Machine-learning estimates, not calculations

[estimated DFT-r2SCAN] 3C-silicon carbide, titanium hopping between interstitial positions, +2 charge state: migration barrier = 2.58 eV
[ML-DFT-HSE06] corundum (aluminum oxide), aluminum-site scandium adjacent to aluminum-site lithium (Sc_Al–Li_Al) (remark: shallow levels aren't counted): E(+1/0) - E_VBM = 0.73 eV
[ML-estimated DFT-HSE06] ordered Hf0.5Zr0.5O2 in Pc, No. 7, native oxygen interstitial adjacent to zirconium-site calcium (O_i–Ca_Zr), chemically ordered alloy: binding energy (Ca_Zr^{-2} + O_i^{0} -> (Ca_Zr-O_i)^{-2}, energy cost of separating the pair) = 0.49 eV
[estimated DFT-HSE06] diamond cubic silicon, interstitial manganese atom adjacent to an interstitial hydrogen atom (Mn_i–H_i): binding energy (neutral pair from neutral constituents, energy cost of separating the pair) = 2.22 eV
[ML-estimated DFT-HSE06] monoclinic zirconium dioxide, zirconium-site tantalum adjacent to zirconium-site rhenium (Ta_Zr–Re_Zr) (remark: shallow levels aren't counted): E_CBM - E(-1/-2) = 0.33 eV
[ML-predicted DFT-HSE06] β-silicon nitride, nitrogen-site sulfur adjacent to nitrogen-site phosphorus (S_N–P_N): binding energy (P_N^{0} + S_N^{-1} -> (P_N-S_N)^{-1}, energy cost of separating the pair) = 0.53 eV
[ML-estimated DFT-r2SCAN] HfO2 in P21/c, C migration by the interstitial mechanism, monoclinic, charge 0: migration barrier = 1.97 eV
[estimated DFT-HSE06] zinc blende gallium arsenide in F-43m, No. 216, gallium-site titanium adjacent to gallium-site phosphorus (Ti_Ga–P_Ga): binding energy (n-type limit, EF = Ec, energy cost of separating the pair) = 0.27 eV
[ML-estimated DFT-HSE06] carbon in Fd-3m, No. 227, interstitial chromium atom adjacent to a substitutional beryllium dopant (Cr_i–Be_C): binding energy (Be_C^{-1} + Cr_i^{+1} -> (Be_C-Cr_i)^{0}, energy cost of separating the pair) = 4.95 eV
[surrogate DFT-HSE06] wurtzite gallium nitride, interstitial oxygen atom adjacent to an interstitial oxygen atom (O_i–O_i): binding energy (O_i^{+1} + O_i^{+1} -> (O_i-O_i)^{+2}, energy cost of separating the pair) = 0.87 eV
[ML-estimated DFT-HSE06] cubic indium phosphide in F-43m, No. 216, indium-site tungsten adjacent to phosphorus-site carbon (W_In–C_P): binding energy (C_P^{-1} + W_In^{+2} -> (C_P-W_In)^{+1}, energy cost of separating the pair) = 0.87 eV
[ML-predicted DFT-HSE06] wurtzite aluminum nitride in P6_3mc, No. 186, aluminum-site tungsten adjacent to aluminum-site tungsten (W_Al–W_Al): binding energy (W_Al^{+2} + W_Al^{+3} -> (W_Al-W_Al)^{+5}, energy cost of separating the pair) = -2.52 eV
[ML-DFT-HSE06] cuprite copper(I) oxide, interstitial nitrogen atom adjacent to an interstitial hydrogen atom (N_i–H_i): binding energy (H_i^{0} + N_i^{0} -> (H_i-N_i)^{0}, energy cost of separating the pair) = 1.7 eV
[estimated DFT-HSE06] beta-gallium(III) oxide, oxygen-site nitrogen adjacent to gallium-site cadmium (N_O–Cd_Ga) (remark: shallow levels aren't counted): E(+4/+3) - E_VBM = 0.49 eV
[ML-predicted DFT-r2SCAN] fcc iridium, vacancy-mediated germanium diffusion on the iridium sublattice: migration barrier = 2.14 eV